Every entry in this file is a machine-learned estimate of what the listed functional would return, not a calculated or measured result. Some random noise has been added.

The association energy (energy cost of separating the pair) for neutral pair from neutral constituents for Sr on Ge's site next to interstitial Mn in diamond-cubic Ge (Fd-3m), according to ML-HSE06, is about 2.3 eV.
The entry for a complex of manganese incorporated on the silicon sublattice and sodium at an interstitial site in zinc-blende Si0.5Ge0.5 (alloy with ordered site occupancy) records the ML-HSE06 E_b (energy cost of separating the pair) for neutral pair from neutral constituents as about 1.87 eV.
For the E_bind (> 0 is attractive) for neutral pair from neutral constituents of Ga on Ge's site next to Pd on Ge's site in zinc-blende SiGe (F-43m, an ordered alloy), ML-HSE06 yields 0.5 eV.
The ML-HSE06 functional places the neutral-interstitial binding energy for diamond cubic Si (Fd3̄m) containing an interstitial W atom attached to a dopant-vacancy complex of composition SeV at 3.2 eV.
ML-HSE06 puts the capture energy (drop in energy on adding one neutral interstitial to the neutral cluster) for Ge (germanium) containing the Li_i defect attached to a complex of one vacancy and two Bi on adjoining lattice sites at 1.1 eV.
Our ML-HSE06 estimate of the binding energy (positive if they attract) (between neutral defects) for the Li_Si-Fe_Si associate in elemental silicon is about 1.5 eV.
If you need the binding energy of the complex (isolated defects minus complex) for neutral pair from neutral constituents for interstitial C next to interstitial Sc in zinc-blende SiGe (F-43m, an ordered alloy), ML-HSE06 gives 1.5 eV.
The ML-HSE06 result for the binding energy Eb for neutral defects (energy released on pairing) of the Ge_Si-Pd_Si complex in diamond cubic elemental silicon is 0.05 eV.
